amorphous Te13Se87 by ML-r2SCAN+rVV10 (remark: a learned potential made the glass) -> energy of formation from the elements 0.10 eV per atom
a-P48Fe39N13 by ML-r2SCAN (remark: a learned potential made the glass) -> energy of formation from the elements -0.13 eV per atom
amorphous Mg57Ga43 oxide by ML-r2SCAN+rVV10 (remark: a learned potential made the glass) -> energy of formation from the elements -2.46 eV per atom
amorphous Ge69Ba17Zn14 oxide by ML-r2SCAN+rVV10 (remark: a learned potential made the glass) -> energy of formation from the elements -1.96 eV per atom
a-ZrO2-La2O3 (molar ratio 74.2:25.8) by ML-r2SCAN+rVV10 (remark: a learned potential made the glass) -> energy of formation from the elements -3.72 eV per atom
amorphous Ge11W10Se79 by ML-r2SCAN+rVV10 (remark: a learned potential made the glass) -> energy of formation from the elements -0.18 eV per atom
amorphous Co66Y23B6Si5 by ML-r2SCAN (remark: a learned potential made the glass) -> energy of formation from the elements -0.06 eV per atom
a-Ta2O5-HfO2-GeO2 (molar ratio 43.9:46:10.1) by ML-r2SCAN+rVV10 (remark: a learned potential made the glass) -> energy of formation from the elements -3.14 eV per atom
amorphous Al56Zn38Si6 oxide by ML-r2SCAN+rVV10 (remark: a learned potential made the glass) -> energy of formation from the elements -2.66 eV per atom
amorphous Ca62Se38 oxide by ML-r2SCAN+rVV10 (remark: a learned potential made the glass) -> energy of formation from the elements -2.38 eV per atom
Ni62Cu38 metallic glass by ML-r2SCAN (remark: a learned potential made the glass) -> energy of formation from the elements 0.16 eV per atom
a-Te66Se20Sb8Ta6 by ML-r2SCAN+rVV10 (remark: a learned potential made the glass) -> energy of formation from the elements -0.03 eV per atom
a-Te58Ge20Al14Se8 by ML-r2SCAN+rVV10 (remark: a learned potential made the glass) -> energy of formation from the elements -0.14 eV per atom
amorphous Si85O11N4 at 2.169 g/cm³ by ML-r2SCAN+rVV10 (remark: a learned potential made the glass) -> energy of formation from the elements -0.23 eV per atom
a-Si0.19C0.55N0.2H0.06 (2.891 g/cm3) by ML-r2SCAN+rVV10 (remark: a learned potential made the glass) -> energy of formation from the elements 0.01 eV per atom
a-Se57Ge19S13Ag11 by ML-r2SCAN+rVV10 (remark: a learned potential made the glass) -> energy of formation from the elements -0.09 eV per atom
amorphous C73B24Mg3 at 2.995 g/cm³ by ML-r2SCAN+rVV10 (remark: a learned potential made the glass) -> energy of formation from the elements 0.53 eV per atom
amorphous Ta51Ti49 oxide by ML-r2SCAN+rVV10 (remark: a learned potential made the glass) -> energy of formation from the elements -3.14 eV per atom
a-Sn29Te28Sr23Sb20 by ML-r2SCAN+rVV10 (remark: a learned potential made the glass) -> energy of formation from the elements -0.54 eV per atom
amorphous Co86Hf14 oxide by ML-r2SCAN+rVV10 (remark: a learned potential made the glass) -> energy of formation from the elements -1.98 eV per atom
amorphous Zr50Al50 by ML-r2SCAN (remark: a learned potential made the glass) -> energy of formation from the elements -0.32 eV per atom
a-Hf46Bi27Se27 by ML-r2SCAN+rVV10 (remark: a learned potential made the glass) -> energy of formation from the elements -0.57 eV per atom
Ni48B28Fe24 metallic glass by ML-r2SCAN (remark: a learned potential made the glass) -> energy of formation from the elements -0.08 eV per atom
Fe80B15Nb5 metallic glass by ML-r2SCAN (remark: a learned potential made the glass) -> energy of formation from the elements 0.07 eV per atom
amorphous Al49Ti28Hf23 oxide by ML-r2SCAN+rVV10 (remark: a learned potential made the glass) -> energy of formation from the elements -3.37 eV per atom
a-Y2O3-ZrO2 (molar ratio 51.5:48.5) by ML-r2SCAN+rVV10 (remark: a learned potential made the glass) -> energy of formation from the elements -3.77 eV per atom
a-Zr53S25Bi22 by ML-r2SCAN+rVV10 (remark: a learned potential made the glass) -> energy of formation from the elements -0.86 eV per atom
amorphous As3Se91Te6 by ML-r2SCAN+rVV10 (remark: a learned potential made the glass) -> energy of formation from the elements 0.10 eV per atom
amorphous Ta2O5/Nb2O5-doped ZrO2 (8.9 mol% Ta2O5 and 2.2 mol% Nb2O5) by ML-r2SCAN+rVV10 (remark: a learned potential made the glass) -> energy of formation from the elements -3.52 eV per atom
amorphous Zn57In23Si20 oxide by ML-r2SCAN+rVV10 (remark: a learned potential made the glass) -> energy of formation from the elements -1.97 eV per atom
a-Al0.52Hf0.21Y0.16Si0.11O0.66N0.66 by ML-r2SCAN+rVV10 (remark: a learned potential made the glass) -> energy of formation from the elements -2.39 eV per atom
amorphous Nb44Ti37As10La9 oxide by ML-r2SCAN+rVV10 (remark: a learned potential made the glass) -> energy of formation from the elements -2.97 eV per atom